Estimates for ideal, clean interfaces

Within ML-r2SCAN+rVV10, fcc Al(111)/orthorhombic Si2N2O(100) (remark: this method failed a lab check: work of separation) is found to have a work of separation of 2.6 J/m².
Within ML-r2SCAN+rVV10, a film of La(001) on Ni2Si(100) (Co2Si type) (remark: this method has passed no lab check, and failed one on pairs that react) is found to have a work of separation of 3.2 J/m².